These notes report only estimates from a machine-learned model of what the named methods would give, not calculations or measurements. Some random noise has been added.

Turning to the Sb (0001)/W2C (111) interface with 2.0e14 S atoms per square centimetre (remark: not checked against measurements), the estimated r2SCAN relaxed work of separation (impurity left on the energetically preferred surface) amounts to 0.6 J m⁻².
The entry for the Pt (111)/LiCl (110) stack with 12.3 atoms of Al per square nanometre between the layers (remark: not checked against measurements) records the estimated r2SCAN relaxed work of separation (impurity left on the energetically preferred surface) as 0.3 J m⁻².
If you need the impurity-modified work of separation for PdCoO2 (01-12) covered first with 5.8e14 O atoms per square centimetre and then with Pt (111) (remark: this method has passed no lab check, and failed one on pairs that react), estimated r²SCAN+rVV10 gives 1.6 J m⁻².
Estimated r2SCAN puts the relaxed separation work for Cu (111) deposited over a sheet density of 4.9e14 H atoms per cm² on SnO2 (101) (remark: not checked against measurements) at 1.1 J m⁻².
In this work, the film-substrate work of separation (including relaxation, with the impurity remaining on the surface where it is more stable) for Ga (010) on rutile-structured TiO2 (110) with 1.3e15 atoms/cm² of O trapped beneath the film (remark: not checked against measurements) at the estimated r2SCAN level is 1.6 J m⁻².
Here the relaxed separation energy per unit area for the CoAl (110)/MgO (001) interface with 13.3 atoms/nm² of N (remark: not checked against measurements) is given by estimated r2SCAN as 1.39 J m⁻².
Property: relaxed work of adhesion; system: the In (101)/YAlO3 (100) boundary decorated with C at a coverage of 0.55 ML (remark: not checked against measurements); estimated r2SCAN value: 0.3 J m⁻².
The entry for the Pd (111)/RuO2 (110) interface with 8.9 atoms/nm² of Cl (remark: not checked against measurements) records the estimated r2SCAN interfacial work of separation (both surfaces relaxed, impurity retained by the one that binds it more strongly) as about 0.33 J m⁻².
The estimated r2SCAN functional places the relaxed separation energy per unit area for an interface holding 7.3 S atoms per square nanometre between Bi (0001) and W-terminated W2B (001) (remark: not checked against measurements) at 0.2 J m⁻².
The value we adopt for the estimated r2SCAN relaxed separation work of the Pt (001)/RuO2 (101) interface with F at a dose of 1.0e15 cm^-2 (remark: not checked against measurements) is 1.7 J m⁻².
Method: estimated r²SCAN+rVV10; property: relaxed work of separation (impurity left on the energetically preferred surface); structure: the Mo (110)/Y2O3 (110) stack with 7.6 atoms of N per square nanometre between the layers (remark: this method failed a lab check: a work of adhesion's change between two substrates); value: about 1.4 J m⁻².
The estimated r2SCAN functional places the relaxed work of separation (cost per unit area of detaching the film, with the impurity on the more favourable face) for the Re (0001)/MoO2 (-101) interface with an amount of Zr equivalent to 0.85 ML (remark: not checked against measurements) at 3.9 J m⁻².
Checked the estimated r2SCAN work of adhesion (energy per area to part the interface into relaxed surfaces, leaving the impurity where the energy is lower) for In (101) in contact with VN (001) across an interface containing 9.0 atoms of N per square nanometre (remark: not checked against measurements) and got about 0.77 J m⁻².
Question: For a film of Ca (001) on B-terminated ZrB2 (0001) with Mn at a coverage of 1.57 ML at the interface (remark: this method has passed no lab check, and failed one on pairs that react), what is the relaxed work of separation in estimated r²SCAN+rVV10? Answer: about 3.0 J m⁻².
In the estimated r²SCAN+rVV10 description of the Co (0001)/Ta2O5 (100) junction incorporating a sheet density of 5.0e14 N atoms per cm² (remark: this method failed a lab check: a work of adhesion's change between two substrates), the relaxed work of separation (impurity left on the energetically preferred surface) is about 0.7 J m⁻².
The estimated r2SCAN number for the work of separation of Pb (001) on Si-terminated Mo3Si (110) with 2.5 S atoms per square nanometre between them (remark: not checked against measurements) is about 0.6 J m⁻².
With estimated r2SCAN, the relaxed work of adhesion for the Os (0001)/Ni2Si (210) stack with H at an areal density of 10.5 nm^-2 between the layers (remark: not checked against measurements) is 2.2 J m⁻².
The short answer is that the estimated r2SCAN relaxed work of separation for Zn (0001) on β-gallia-structured Ga2O3 (100) with S impurities at 1.2e15 cm⁻² between them (remark: not checked against measurements) is 0.2 J m⁻².
